amorphous Hf82La10Al8 oxynitride with 34% N by ML-r2SCAN (remark: a learned potential made the glass) → ε_s 22.5